ML-r²SCAN+U gives K2CuCl4 [P42/mnm] a maximum magnetic moment on an individual atom of 0.6 Bohr magnetons.
ML-HSE06 gives tetragonal KRbIn5Co5S16 [#82] an electronic polarizability of 85 Å³ per formula unit.